Machine-learning estimates, not calculations

ML-predicted HSE06 run on tungstenite (WS2) in P63/mmc, one Mn atom in an interstitial position adjacent to a single Re atom replacing W finished: binding energy for Re_W(0) + Mn_i(+1) → Re_W–Mn_i(+1) = 0.64 eV
ML-estimated HSE06 run on diamond cubic Si in Fd-3m, Ni_i interstitial beside an Ag atom occupying a Si site finished: association energy for Ag_Si(0) + Ni_i(0) → Ag_Si–Ni_i(0) = 0.8 eV
ML-estimated HSE06 run on orthorhombic Si2N2O, Se_N substitutional defect paired with one Be atom in place of a host Si atom at nearest-neighbour distance finished: binding energy (positive if they attract) (between neutral defects) = 6.35 eV
ML-HSE06 run on β-Ga2O3, nearest-neighbour pair of Cl at a site normally held by O and the P-on-O substitution finished: binding energy (positive if they attract) (between neutral defects) = 2.08 eV
surrogate HSE06 run on bixbyite Y2O3, H_i-H_i pair finished: neutral complex dissociation energy = 4.28 eV
estimated HSE06 run on Hf0.5Zr0.5O2 in hafnia's polar orthorhombic form, with Hf and Zr in alternate (001) planes, complex of Ga in place of one Hf atom and a Lu atom occupying a Zr site finished: binding energy (positive if they attract) (Fermi level at the conduction band's bottom) = -0.3 eV
estimated HSE06 run on beta-Si3N4 in P63/m, nearest-neighbor pair of a Ti_Si substitution and La on the Si site finished: binding energy (positive if they attract) (La_Si(0) + Ti_Si(0) → La_Si–Ti_Si(0)) = 0.37 eV
estimated HSE06 run on ceria (CeO2), nearest-neighbour configuration of interstitial C and interstitial O finished: binding energy of the 0 complex = 1.57 eV
ML-predicted HSE06 run on monoclinic ZrO2 in P21/c, complex of an As_Zr substitution and a Ta_Zr substitution finished: energy gain upon As_Zr(-3) + Ta_Zr(0) → As_Zr–Ta_Zr(-3) = 0.24 eV
estimated HSE06 run on wurtzite AlN, nearest-neighbor pair of a Mo_Al substitution and substitutional iron on the aluminum sublattice finished: reaction energy gain for Fe_Al(0) + Mo_Al(0) → Fe_Al–Mo_Al(0) = 0.81 eV
ML-HSE06 run on C in Fd-3m, Au at a site normally held by C as a nearest neighbour of the B-on-C substitution finished: pair binding energy for a Fermi level at the valence band's top = 2.92 eV
ML-HSE06 run on rutile GeO2 in P42/mnm, Be_i-Co_i complex finished: binding energy (positive if they attract) (Be_i(+2) + Co_i(+3) → Be_i–Co_i(+5)) = -1.48 eV
ML-HSE06 run on bixbyite In2O3 in Ia-3, N on O's site next to interstitial Fe finished: pair binding energy (N_O(0) + Fe_i(+2) → N_O–Fe_i(+2)) = 1 eV
surrogate HSE06 run on 4H-SiC, interstitial Na atom immediately neighbouring C at an interstitial site finished: complex binding energy for total charge +3 = -0.74 eV
ML-predicted HSE06 run on α-quartz SiO2, nearest-neighbor pair of interstitial N and P on the Si site finished: binding energy at E_F = the conduction band's bottom = 0.28 eV
ML-predicted HSE06 run on hexagonal La2O3 in P-3m1, complex of C at a La site and Cl substituting for O finished: binding energy (positive if they attract) (C_La(-3) + Cl_O(+1) → C_La–Cl_O(-2)) = 2.02 eV
ML-predicted HSE06 run on alpha-Al2O3, nearest-neighbor pair of a magnesium atom occupying an aluminum site and boron on the aluminum site finished: E_B (neutral) = 0.98 eV
ML-predicted HSE06 run on 2H-WSe2, Sc_W-Be_i pair finished: pair binding energy (Sc_W(-2) + Be_i(+2) → Sc_W–Be_i(0)) = 2.05 eV
ML-predicted HSE06 run on monoclinic HfO2, single Na atom replacing Hf in the first coordination shell of one Mn atom in an interstitial position finished: complex binding energy for total charge -4 = -0.26 eV
ML-HSE06 run on wurtzite ZnO, one Sr atom in place of a host Zn atom immediately neighbouring Na substituting for Zn finished: fixed-charge binding energy for Na_Zn(-1) + Sr_Zn(0) → Na_Zn–Sr_Zn(-1) = -0.04 eV
ML-HSE06 run on zinc-blende GaAs, Ga substituting for As and Mg on the Ga sublattice on neighbouring sites finished: fixed-charge binding energy for Ga_As(0) + Mg_Ga(-1) → Ga_As–Mg_Ga(-1) = 0.36 eV
surrogate HSE06 run on rutile (TiO2), complex of substitutional Te on the O site and the H_i defect at nearest-neighbour separation finished: binding energy, neutral complex from neutral partners = 0.02 eV
estimated HSE06 run on α-SnO in P4/nmm, Si replacing an O atom beside substitutional Mg on the Sn sublattice finished: neutral complex dissociation energy = 1.8 eV
ML-predicted HSE06 run on indium gallium zinc oxide (InGaZnO4) in P2/m, complex formed by Cd on the Ga site and interstitial vanadium, alloy with ordered site occupancy finished: binding energy (positive if they attract) (Cd_Ga(-1) + vanadium_i(+2) → Cd_Ga–vanadium_i(+1)) = 1.1 eV
surrogate HSE06 run on Cu2O in Pn-3m, Mg-on-Cu substitution next to Si occupying one Cu site finished: binding energy at E_F = the valence band's top = -0.23 eV
ML-predicted HSE06 run on wurtzite BeO in P63mc, V_O-Cl_i complex finished: binding energy of the complex formed via v_O(0) + Cl_i(+1) → v_O–Cl_i(+1) = 3.46 eV
estimated HSE06 run on wurtzite GaN, Ti substituting for Ga beside Si at a N site finished: binding energy of the complex formed via Si_N(+3) + Ti_Ga(+1) → Si_N–Ti_Ga(+4) = -0.59 eV
ML-HSE06 run on ZrSiO4 in I41/amd, Be_Zr-La_Si complex finished: energy lowering upon pairing, Be_Zr(-2) + La_Si(0) → Be_Zr–La_Si(-2) = 1.71 eV
ML-estimated HSE06 run on HfSiO4 in I41/amd, Ti_Si-Zn_Si pair finished: binding energy of the 0 complex = 0.37 eV
ML-estimated HSE06 run on B3 AlAs, Nb at a site normally held by Al next to Sb occupying one Al site finished: binding energy for all-neutral constituents = 0.35 eV
ML-estimated HSE06 run on cubic GaP, Sr on Ga's site next to interstitial H finished: binding energy (attraction positive) for Sr_Ga(-1) + H_i(+1) → Sr_Ga–H_i(0) = 1.12 eV
ML-predicted HSE06 run on CuAu-I ordered InGaAs2, 1NN complex of the Sc_Ga substitutional defect with substitutional S on the As site, an ordered alloy finished: binding energy at E_F = the valence band's top = 0.24 eV